Values estimated by a neural network for materials that may not exist (not first-principles results):

formula	space group	case	method	remark	result
InPdCa	#62	-	ML-r2SCAN+rVV10	-	predicted electronic band gap 0.0 eV
Pt8Si3	#221	-	ML-DFT-PBEsol	-	ρ(300 K) 45 μΩ-cm
pyrite-type RuTe2(110) covered by bcc Na(100), lattice match 3	-	-	ML-r2SCAN+rVV10 with HSE06 band edges	this method failed a lab check	φBn -0.3 eV
ZnAg2Cu	#44	(103) facet	ML-BEEF-vdW, on RPBE's structures	-	energy of adsorption Ead of nitrogen at the BEEF-vdW level 1.4 eV
SeP	#194	single Se ↔ P site swap, charge: 0	ML-DFT (r2SCAN)	-	formation energy of a close antisite pair 1.7 eV
Mo3InScLiO10	#2	-	ML-DFT (r2SCAN)	-	incompressibility 134 GPa
ZnC4N6	#62	-	ML-r2SCAN and r2SCAN+rVV10	-	static εr 4.1
Ga2MgSiP4	#82	temperature: 300	ML-DFT (r2SCAN)	-	isotopically pure average lattice thermal conductivity at 300 K (r2SCAN, BTE) 31 W/mK